Machine-learning estimates, not calculations

- CrB(111)/SrZn₂As₂(101̄1): ML-predicted r2SCAN+rVV10 (remark: this method failed a lab check: work of separation) work of separation 1.58 J/m²
- Pm-3m ThRh3(100) on Cmcm BaZnOS(001): ML-predicted r2SCAN+rVV10 (remark: this method failed a lab check: work of separation) work of separation 1.77 J/m²
- La(001) on AlF3(01−12) (rhombohedral trifluoride structure): ML-predicted r2SCAN+rVV10 (remark: this method failed a lab check: a work of adhesion's change between two substrates) work of separation 1.01 J/m²
- LaCuO₃(011̄2)/PbI₂(0001): ML-predicted r2SCAN+rVV10 (remark: this method failed a lab check: work of separation) work of separation 0.36 J/m²